Estimates for ideal, clean interfaces

When hexagonal Ti3Se4(10-10) grown on cubic Mo3Si(100) is calculated with estimated r2SCAN+rVV10, the ideal work of separation (W_sep) is 2.5 J/m2.
When P63/mmc MoTe2(0001) on Fm-3m K2Pt(111) is calculated with estimated r2SCAN+rVV10, the ideal work of separation (W_sep) is 0.3 J/m2.
We ran estimated r2SCAN+rVV10 on Pm-3m TbHg(110) on Pnma MoGe2(001) and found that its ideal work of separation (W_sep) is 2.8 J/m2.
When tetragonal Hf3Si2(111) grown on tetragonal SnO2(100) is calculated with estimated r2SCAN+rVV10 (remark: this method failed a lab check: work of separation), the ideal work of separation (W_sep) is 5 J/m2.
We ran estimated r2SCAN+rVV10 on R-3m KNdTe2(10-11) on P63/mmc InSe(0001) and found that its ideal work of separation (W_sep) is 0.2 J/m2.
We ran estimated r2SCAN+rVV10 on hexagonal Nb2GaC(0001) grown on orthorhombic ScGe2(010) and found that its ideal work of separation (W_sep) is 4.5 J/m2.
When tetragonal WSi2(001) grown on hexagonal MnAs(10-10) is calculated with estimated r2SCAN+rVV10, the ideal work of separation (W_sep) is 1.8 J/m2.
When tetragonal MnPd(110) grown on cubic InSb(110) is calculated with estimated r2SCAN+rVV10 (remark: this method failed a lab check: work of separation), the ideal work of separation (W_sep) is 1.9 J/m2.